# Approximate values from a learned model

formula	space group	functional	mean imaginary part of the interband dielectric function from 800 to 2500 nm
Pt3Pb2S2	Cmcm, orthorhombic	ML-r²SCAN	22.1
La4Au2Sr	Imm2, orthorhombic	ML-r²SCAN	42.7